{"formula": "Mg(0001) on YF3(111) (β-YF3 structure)", "xc": "ML-r2SCAN+rVV10", "remark": "this method failed a lab check", "separation work [J m-2]": 0.53}
{"formula": "Al(001) on Si2N2O(010) (sinoite structure)", "xc": "ML-r2SCAN+rVV10", "remark": "this method failed a lab check", "separation work [J m-2]": 1.89}